Within ML-DFT-r2SCAN, Si26.9Al12.7O35.7N24.8 glass (remark: a learned potential made the glass) is found to have a static dielectric constant of 7.14. Within ML-DFT-r2SCAN, aluminum hafnium tantalum oxide glass (Al0.51Hf0.35Ta0.14O1.815) (remark: a learned potential made the glass) is found to have a static dielectric constant of 13.8. Within ML-DFT-r2SCAN, Se-As-In glass (35 at.% As and 5 at.% In, balance Se) (remark: a learned potential made the glass) is found to have a static dielectric constant of 12.7. Within ML-DFT-r2SCAN, silicon titanium boron lanthanum oxide glass (Si0.73Ti0.18B0.06La0.03O1.955) (remark: a learned potential made the glass) is found to have a static dielectric constant of 5.41. Within ML-DFT-r2SCAN, Ga25.3Si15Ti2.6O25.1N32 glass (remark: a learned potential made the glass) is found to have a static dielectric constant of 11.4. Within ML-DFT-r2SCAN, amorphous Co60Al22Y18 oxide (remark: a learned potential made the glass) is found to have a static dielectric constant of 13.8. Within ML-DFT-r2SCAN, amorphous Hf63Si28Nb9 oxide (remark: a learned potential made the glass) is found to have a static dielectric constant of 13.4. Within ML-DFT-r2SCAN, amorphous Zr56Ti31La13 oxide (remark: a learned potential made the glass) is found to have a static dielectric constant of 25.1. Within ML-DFT-r2SCAN, amorphous Zn57Sn19Ga14B10 oxide (remark: a learned potential made the glass) is found to have a static dielectric constant of 12.7. amorphous Si52Al39Hf9 oxynitride with 41% N was studied in ML-DFT-r2SCAN (remark: a learned potential made the glass), where its static dielectric constant equals 8.7. aluminum titanium magnesium oxide glass (Al0.73Ti0.14Mg0.13O1.505) was studied in ML-DFT-r2SCAN (remark: a learned potential made the glass), where its static dielectric constant equals 10.6. Within ML-DFT-r2SCAN, amorphous Hf97Ge3 oxide (remark: a learned potential made the glass) is found to have a static dielectric constant of 18.9. Si0.658C0.342:H glass (24 at.% H, ρ = 2.045 g/cm³) was studied in ML-DFT-r2SCAN (remark: a learned potential made the glass), where its static dielectric constant equals 10.3. Within ML-DFT-r2SCAN, Hf-W-O glass (cation ratio Hf:W = 81:19) (remark: a learned potential made the glass) is found to have a static dielectric constant of 16.8. amorphous Zr38Nb31P31 oxide was studied in ML-DFT-r2SCAN (remark: a learned potential made the glass), where its static dielectric constant equals 14.4. Within ML-DFT-r2SCAN, tantalum bismuth germanium oxide glass (Ta0.55Bi0.24Ge0.21O2.155) (remark: a learned potential made the glass) is found to have a static dielectric constant of 18.0. amorphous In47Zn33Sn17W3 oxide was studied in ML-DFT-r2SCAN (remark: a learned potential made the glass), where its static dielectric constant equals 15.8. amorphous Si76Mo20Al4 oxynitride with 62% N was studied in ML-DFT-r2SCAN (remark: a learned potential made the glass), where its static dielectric constant equals 9.7. Within ML-DFT-r2SCAN, B-Ge-P-O glass (cation ratio B:Ge:P = 79:14:7) (remark: a learned potential made the glass) is found to have a static dielectric constant of 3.93. Within ML-DFT-r2SCAN, IZO glass (In:Zn = 76:24) (remark: a learned potential made the glass) is found to have a static dielectric constant of 15.5. lanthanum strontium hafnium boron oxide glass (La0.53Sr0.28Hf0.11B0.08O1.415) was studied in ML-DFT-r2SCAN (remark: a learned potential made the glass), where its static dielectric constant equals 20.6. amorphous Al68Ca32 oxynitride with 17% N was studied in ML-DFT-r2SCAN (remark: a learned potential made the glass), where its static dielectric constant equals 10.3. Within ML-DFT-r2SCAN, Ge-S-Se-Mg glass (28 at.% S, 20 at.% Se and 9 at.% Mg, balance Ge) (remark: a learned potential made the glass) is found to have a static dielectric constant of 17.5. amorphous Hf71Y19Zr10 oxynitride with 5% N was studied in ML-DFT-r2SCAN (remark: a learned potential made the glass), where its static dielectric constant equals 20.3.